Machine-learning estimates, not calculations

Im-3m Na(110) deposited on Pm-3m TmIn3(100)
functional: surrogate r²SCAN+rVV10
work of separation: 1.1 J m-2

Pnnm PtO2(010) on F-43m YNiBi(110)
functional: surrogate r²SCAN+rVV10
work of separation: 3.9 J m-2

Pm-3m ScAl3(110) deposited on Pnma SrSnO3(001)
functional: surrogate r²SCAN+rVV10
remark: this method failed a lab check: work of separation
work of separation: 2.9 J m-2

Im-3m Mo(100) on I4/mcm Cr5B3(101)
functional: surrogate r²SCAN+rVV10
work of separation: 5.84 J m-2

Fm-3m ZrB12(110) deposited on Cmcm TiSi2(010)
functional: surrogate r²SCAN+rVV10
work of separation: 3.93 J m-2

P-3m1 TiTe2(0001) on P63/mmc CuS(0001)
functional: surrogate r²SCAN+rVV10
work of separation: 0.99 J m-2

Pm-3m HoHg(110) deposited on P63/mmc Ho(10-10)
functional: surrogate r²SCAN+rVV10
work of separation: 2.08 J m-2

Im-3m Fe(111) on Cmcm TiSi2(010)
functional: surrogate r²SCAN+rVV10
work of separation: 4.66 J m-2

Fm-3m Ac(111) deposited on P63/mcm Zr5Si3(0001)
functional: surrogate r²SCAN+rVV10
work of separation: 2.34 J m-2

Pm-3m CoAl(111) on R-3m Bi(0001)
functional: surrogate r²SCAN+rVV10
work of separation: 2.32 J m-2

P63/mmc Ti2AlN(0001) deposited on Pbcn Mo2C(101)
functional: surrogate r²SCAN+rVV10
work of separation: 4.81 J m-2

I41/amd WB(112) on I4/mmm ZrH2(101)
functional: surrogate r²SCAN+rVV10
work of separation: 2.93 J m-2

I4/mcm W5Si3(101) deposited on P63/mmc Os(0001)
functional: surrogate r²SCAN+rVV10
work of separation: 5.52 J m-2

P41212 TeO2(101) deposited on Pnnm RuSb2(110)
functional: surrogate r²SCAN+rVV10
work of separation: 0.51 J m-2

R-3m Ca2AsI(0001) deposited on Immm Li2PdO2(001)
functional: surrogate r²SCAN+rVV10
work of separation: 0.19 J m-2

P-6m2 MoP(0001) on P4/mmm PdHg(110)
functional: surrogate r²SCAN+rVV10
work of separation: 3.35 J m-2

P6/mmm LaGa2(0001) on P6/mmm YGa2(10-11)
functional: surrogate r²SCAN+rVV10
work of separation: 2.19 J m-2

P63/mmc Co(0001) deposited on Pnnm Bi2O2S(110)
functional: surrogate r²SCAN+rVV10
remark: this method failed a lab check: work of separation
work of separation: 1.32 J m-2

F-43m InP(100) deposited on F-43m BN(100)
functional: surrogate r²SCAN+rVV10
work of separation: 2.21 J m-2

I4/mmm HfH2(101) deposited on I4/mmm Y2BiO2(001)
functional: surrogate r²SCAN+rVV10
work of separation: 1.72 J m-2

R-3 MgTiO3(0001) on Cmc21 Al4CO4(110)
functional: surrogate r²SCAN+rVV10
work of separation: 1.64 J m-2

P6/mmm ThIr5(0001) deposited on P4/mbm Ta3B2(111)
functional: surrogate r²SCAN+rVV10
work of separation: 6 J m-2

Pm-3m LuMg(100) deposited on Pnma NaMgF3(001)
functional: surrogate r²SCAN+rVV10
remark: this method failed a lab check: work of separation
work of separation: 1.01 J m-2

I-42m Cu2HgSiTe4(001) deposited on P212121 BeO2H2(011)
functional: surrogate r²SCAN+rVV10
work of separation: 0.38 J m-2